Estimated by a model fitted to DFT

crystal & method & remark & work of separation [J/m²] \\
\hline
film of Pm-3m MgAu(111) on P-3m1 TiSe2(0001) & estimated r²SCAN+rVV10 & - & 1.14 \\
film of Cmce CoGe2(201) on Pm-3m LiTl(110) & estimated r²SCAN+rVV10 & - & 1.46 \\
Im-3m Mo(111) on Fd-3m YIr2(100) & estimated r²SCAN+rVV10 & - & 4.38 \\
film of Pm-3n V3Si(100) on P6/mmm NbAu2(10-11) & estimated r²SCAN+rVV10 & - & 3.87 \\
film of Cmcm HfSi2(010) on Pnma SrCO3(101) & estimated r²SCAN+rVV10 & this method failed a lab check: work of separation & 0.82 \\
P-3m1 Ni2In3(01-11) on Pmc21 AlInN2(010) [wurtzite (10-10)] & estimated r²SCAN+rVV10 & this method failed a lab check: work of separation & 1.82 \\
film of Pnma Ni2Si(100) on C2/m SrBi2O4(100) & estimated r²SCAN+rVV10 & this method failed a lab check: work of separation & 0.99 \\
Mg(0001) on Ta2C(0001) (anti-CdI2 structure) & estimated r²SCAN+rVV10 & this method has passed no lab check, and failed one on pairs that react & 3.09 \\